# A fitted model's guesses for known or invented materials (not simulated directly)

When amorphous Mg15Sb44Te20S21 (at.%) is calculated with ML-r²SCAN+rVV10 (remark: a learned potential made the glass), the density is 5.02 g/cm^3.
When the (12-32) facet of V9AlSn2 (space group P-3c1) is calculated with ML-PBEsol, the E_vac − EF is 4.16 eV.
When amorphous As54Al37Ta9 oxide is calculated with ML-r²SCAN (remark: a learned potential made the glass), the energy of formation (E_form) is -2.46 eV/atom.
When Zn4Ga2MoO10 (space group Fd-3m) is calculated with ML-r²SCAN+U+rVV10, the predicted bandgap is 2.12 eV.
When Cu2Si (space group Fm-3m) is calculated with ML-r²SCAN, the K0 is 135 GPa.
When In(101) deposited on GeO2(110) (rutile structure) is calculated with ML-r²SCAN+rVV10 with HSE06 band edges, the Ec − EF at the interface is 0.42 eV.
We ran ML-r²SCAN with HSE06's shift on amorphous (Ta2O5)0.235(CaO)0.42(HfO2)0.346 (remark: a learned potential made the glass; this method failed a lab check) and found that its predicted Tauc gap is 5.10 eV.
When the (120) facet of Cd14SnSe16 (space group Pma2) is calculated with ML-r²SCAN+rVV10, the surface formation energy is 0.45 J m-2.
When the (012) facet of RbHg2Cd2As3 (space group Pmmm) is calculated with ML-r²SCAN+rVV10, the surface formation energy is 0.46 J m-2.
When HfMn6Ga6 (space group P6/mmm) is calculated with ML-r²SCAN, the free-carrier plasma frequency is 2.42 eV.
We ran ML-r²SCAN+rVV10 on the (10-11) surface of ZrCl (space group P63/mmc) and found that its E_vac − EF is 3.62 eV.
When MoSi2N4 monolayer contacted by Cu(111) is calculated with ML-r²SCAN+rVV10, the Wad (unrelaxed) is 0.44 J m-2.
We ran ML-r²SCAN on the Ta(La) alloy at 400 K and found that its free energy of solute segregation to grain boundaries is -1.35 eV.
We ran ML-r²SCAN on Rh3Pb2Te2 (space group R-3m) and found that its intrinsic resistivity at 300 K is 68 uOhm cm.
When amorphous Ge8Te79Se13 (at.%) is calculated with ML-r²SCAN with HSE06's shift (remark: a learned potential made the glass; this method failed a lab check), the predicted Tauc gap is 0.60 eV.
When the (10-11) facet of ScRhB (space group R-3) is calculated with ML-r²SCAN, the E_vac − EF is 3.16 eV.
We ran ML-r²SCAN on Ca3SnO5 (space group P6_3mc) and found that its K0 is 97 GPa.
When the (10-10) facet of Ca3Te2O (space group P31m) is calculated with ML-r²SCAN, the ionization energy is 5.07 eV.
When a dilute solid solution of silicon in Au (space group Fm-3m) is calculated with ML-r²SCAN, the heat of solution ΔH_sol from the pure element is 0.98 eV.
We ran ML-r²SCAN on the (120) facet of Ba3ZnGa (space group Pmc2_1) and found that its E_vac − EF is 2.33 eV.
When Sr2PO2N2Li (space group C2) is calculated with ML-r²SCAN+D4, the E_f is -2.05 eV/atom.
We ran ML-r²SCAN on the (201) facet of MnZr4Se8 (space group C2/m) and found that its E_vac − EF is 4.47 eV.
When amorphous Ga9Ge27Si11Te53 (at.%) is calculated with an ML model of a learned potential, the density is 4.97 g/cm^3.
When Zr7CuN3O10 (space group C2/m) is calculated with ML-r²SCAN, the direction-averaged phonon thermal conductivity of the isotopically pure crystal at 300 K from the Boltzmann transport equation with r2SCAN is 3.8 W/(m K).
We ran ML-HSE06 on amorphous As17Ge14Se69 (remark: a learned potential made the glass) and found that its predicted bandgap energy with band tails omitted is 2.34 eV.
When the (100) facet of GaNbO4 (space group I4_1md) is calculated with ML-r²SCAN, the ionization energy is 7.89 eV.
We ran ML-r²SCAN on Ca2Ti7O16 (space group R-3) and found that its average linear thermal expansion coefficient at 300 K is 9.3 ppm/°C.
We ran ML-HSE06 + SOC on In0.3125Ga0.6875As0.375Sb0.625/GaAs0.4375Sb0.5625 on InP(001) (remark: this method failed a lab check) and found that its conduction-band offset (GaAs0.4375Sb0.5625 minus In0.3125Ga0.6875As0.375Sb0.625) is 0.10 eV.
We ran ML-r²SCAN on the (101) facet of KIrGa6 (space group P4/nmm) and found that its E_vac − EF is 3.14 eV.
When a film of ε-GaSe(0001) on NaHoS2(10-14) is calculated with ML-r²SCAN+rVV10 (remark: this method failed a lab check), the work of separation (WoS) is 0.29 J m-2.
When YbPu3TeSe2I2 (space group I4mm) is calculated with ML-r²SCAN+rVV10, the shear modulus of elasticity is 19.7 GPa.
When the (010) facet of Ba3TiNb4O15 (space group Pc) (from the bulk band edges) is calculated with ML-HSE06, the ionization energy is 7.25 eV.